Machine-learning estimates, not calculations

Q: What does ML-estimated HSE give for the (Ca_Si–C_O) defect complex in sinoite (Si2N2O)?
A: The pairing energy (Fermi energy at the conduction band edge, energy released on pairing) is -2.42 eV.

Task: estimate the estimated r²SCAN result for Zn migration by the interstitial mechanism in ZrO2 (P42/nmc) (tetragonal, charge 0).
Answer: migration barrier 1.28 eV

Q: What does ML-HSE give for the (P_O–Ga_O) defect complex in wurtzite BeO?
A: The pairing energy (Fermi energy at mid-gap, energy released on pairing) is 1.41 eV.

Task: estimate the estimated HSE result for the (K_i–P_Si) defect complex in α-quartz SiO2.
Answer: pairing energy (neutral defects, energy released on pairing) 3.98 eV